Machine-learning estimates for real and hypothetical materials

a-Hf0.05Si0.07Sb0.17Se0.71 | an ML model of a learned potential | mass density 4.6 g/cm³